Estimates from a network trained on simulations for possibly hypothetical materials (not calculations).

formula & symmetry & case & functional & remark & result \\
\hline
Mg$_x$Hg$_{1-x}$S (x = 0.1875)/In$_{0.125}$Al$_{0.0625}$Ga$_{0.8125}$As$_{0.4375}$P$_{0.5625}$ heterojunction on a (001) Si$_{0.4375}$Ge$_{0.5625}$ substrate & - & - & ML-HSE06 + SOC & this method failed a lab check & valence band offset of Mg$_{0.1875}$Hg$_{0.8125}$S with respect to In$_{0.125}$Al$_{0.0625}$Ga$_{0.8125}$As$_{0.4375}$P$_{0.5625}$ -0.44 eV \\
Ir$_3$Zn on ZrO$_2$ & - & - & ML-DFT-r2SCAN & a learned potential made the glass & unrelaxed W$_{sep}$ 1.76 J/m² \\
Rb$_2$BaNpS$_4$ & #10 & (30$\bar{2}$) surface plane & ML-r²SCAN+rVV10 & - & E$_{surf}$ 0.46 J/m² \\
trimanganese tellurate (Mn$_3$TeO$_6$) & #148 & - & ML-DFT-r2SCAN & - & conduction-band effective mass 0.41 mₑ \\
PaTl$_5$Sb$_3$Br$_{18}$ & #131 & - & ML-r²SCAN+rVV10 & - & hole effective mass 19.0 mₑ \\
Ni$_5$Ga$_3$ on top of Si(110), with P segregation & - & - & ML-DFT-r2SCAN & - & specific interface energy γ$_i$ 0.22 J/m² \\
Na$_2$CdSiPtS$_3$ & #8 & - & ML-r²SCAN, without spin-orbit coupling, over all directions & - & conduction-band effective mass 0.39 mₑ \\
DyCoO3 & Pnma & (121) surface, from the bulk band edges & ML-DFT-HSE06 & 4f levels left out & VBM depth below vacuum 7.67 eV \\
Y$_3$Ni$_2$B$_6$ & #71 & (103) surface plane & an ML model of the study of adsorption in HSE06+D4 (starting from r²SCAN's structures) & - & adsorption energy of chlorine from HSE06 with the D4 dispersion correction -2.76 eV \\
YSc & Pm-3m & - & ML-r²SCAN, from the Fermi surface & - & directionally averaged Drude plasma energy 3.14 eV \\
La0.5Y0.5Al0.5Sc0.5O3/LaAl0.5Lu0.5O3 on BaTiO3(001) & - & - & an ML model of a dielectric-dependent hybrid + SOC & this method failed a lab check & conduction band offset of LaAl$_{0.5}$Lu$_{0.5}$O$_3$ with respect to La$_{0.5}$Y$_{0.5}$Al$_{0.5}$Sc$_{0.5}$O$_3$ 0.27 eV \\
ThTcCl & R-3m & - & ML-r²SCAN+rVV10 & - & bulk modulus K 49.5 GPa \\
4H-SiC covered by Si$_{0.5}$Ta$_{0.5}$O$_{1.93}$N$_{0.21}$ & - & - & ML-r²SCAN with hybrid band edges & a learned potential made the glass; this method failed a lab check & conduction band offset of Si$_{0.5}$Ta$_{0.5}$O$_{1.93}$N$_{0.21}$ with respect to 4H-SiC 0.81 eV \\
C$_5$H$_6$N$_3$Br & #2 & - & ML-r²SCAN+rVV10 & - & hole effective mass 5.2 mₑ \\
S$_{0.54}$As$_{0.29}$Ge$_{0.11}$Ga$_{0.06}$ glass & - & - & an ML model of a learned potential & - & density (d) 3.16 g/cm³ \\
GaBi$_3$Sb$_2$Rh$_3$ & #11 & - & ML-DFT-r2SCAN & - & formation enthalpy -0.30 eV per atom \\
Pnnm InS(010)/F$\bar{4}$3m CdS(100) interface & - & - & ML-r²SCAN+rVV10 with HSE06 band edges & - & valence band offset of InS with respect to CdS 0.58 eV \\
AlIn$_3$HgAs$_6$ & #215 & neutral V$_{As}$ center, As-rich growth conditions & ML-DFT-r2SCAN & - & defect formation enthalpy ΔH$_f$ 1.70 eV \\
AlP/In$_x$Al$_{1-x}$As (x = 0.6875) heterojunction on a (001) InP substrate & - & - & ML-HSE06 + SOC & this method failed a lab check & conduction band offset of In$_{0.6875}$Al$_{0.3125}$As with respect to AlP 0.02 eV \\
Y$_7$Ga$_{16}$RuAu$_9$ & #139 & - & ML-DFT-r2SCAN & - & bulk resistivity at room temperature 43.6 uOhm cm \\
In0.6875Ga0.3125As/Zn0.875Mg0.125S on GaSb(001) & - & - & ML-HSE06 + SOC & this method failed a lab check & conduction band offset of Zn$_{0.875}$Mg$_{0.125}$S with respect to In$_{0.6875}$Ga$_{0.3125}$As 0.74 eV \\
TlGeTe3 & P-31m & (10-11) surface, from the bulk band edges & ML-r²SCAN+rVV10 & - & VBM depth below vacuum 5.02 eV \\
Ca$_6$Bi$_2$AsP & #14 & Li$_{Ca}$ center & ML-DFT-HSE06 & further charges may be stable & transition level ε(0/-) measured from the VBM 0.17 eV \\
SrCuSbSeS$_2$ & #62 & (110) surface plane, from the bulk band edges & ML-DFT-HSE06 & - & VBM depth below vacuum 5.18 eV \\
MgAl$_3$(BO$_3$)$_4$ & #155 & - & ML-DFT-HSE06 & - & predicted energy band gap 0.00 eV \\
Ca$_2$HfGeSe$_6$ & #2 & evaluated at temperature T = 300 K & ML-r²SCAN+rVV10 & - & lattice thermal conductivity κ$_{pure}$ of isotopically pure material 1.20 W m⁻¹ K⁻¹ \\
Cs$_3$InC$_{12}$O$_{12}$F$_{18}$ & #147 & - & ML-DFT-r2SCAN & - & predicted energy band gap 5.74 eV \\
Hg$_4$BeIn$_2$Te$_8$ & #119 & temperature: 300 & ML-r²SCAN+rVV10 & - & isotope-pure κ$_{ph}$ at T = 300 K, averaged over directions (BTE, r2SCAN) 0.63 W m⁻¹ K⁻¹ \\
Ba$_3$AlN$_3$ & #176 & - & ML-DFT-r2SCAN & - & high-frequency dielectric constant ε$_∞$ 6.42 \\
Ba$_4$TiSn$_2$TeO$_{13}$ & #4 & (001) surface plane & ML-DFT-r2SCAN & - & VBM depth below vacuum 4.87 eV \\
amorphous Co37Hf37Zn19Al7 oxide & - & - & ML-r²SCAN+rVV10 & a learned potential made the glass & E 119 GPa \\
La3Ba on amorphous HfO2 & - & - & ML-DFT-r2SCAN & a learned potential made the glass; this method failed a lab check & metal gate effective work function 3.24 eV \\